Machine-learning estimates, not calculations

LaPd3 (100) on a ZrSe3 (001) substrate by surrogate r²SCAN+rVV10 (remark: this method failed a lab check: work of separation) -> W_sep 1.62 J/m²